Machine-learning estimates, not calculations

With ML-predicted r2SCAN+rVV10, we obtain for Al(110) covered by Nb3B2(111) an interface separation energy of 3.57 J/m².

Calculations on Sr3P2O8(0001) covered by HfTe2(0001) with ML-predicted r2SCAN+rVV10 (remark: this method failed a lab check: work of separation) yield an interface separation energy of 0.29 J/m².

With ML-predicted r2SCAN+rVV10, we obtain for Lu2Ti2O7(110) covered by YAg(110) (remark: this method failed a lab check: work of separation) an interface separation energy of 1.85 J/m².

With ML-predicted r2SCAN+rVV10, we obtain for AlInP2(100) [zincblende (110)] covered by TiAl3(001) (remark: this method failed a lab check: work of separation) an interface separation energy of 2.11 J/m².

With ML-predicted r2SCAN+rVV10, we obtain for WB2(0001) covered by PtSn(10-10) an interface separation energy of 3.24 J/m².

With ML-predicted r2SCAN+rVV10, we obtain for P63/mmc TaS2(0001) on C2/c Pd5B2(100) an interface separation energy of 1.61 J/m².

With ML-predicted r2SCAN+rVV10, we obtain for Ti6O(0001) covered by AuZn(111) an interface separation energy of 3.56 J/m².

Calculations on Zr(0001) on Pd-ended PdCoO2(0001) (delafossite structure) with ML-predicted r2SCAN+rVV10 (remark: this method has passed no lab check, and failed one on pairs that react) yield a work of interfacial separation per unit area of 5.9 J/m².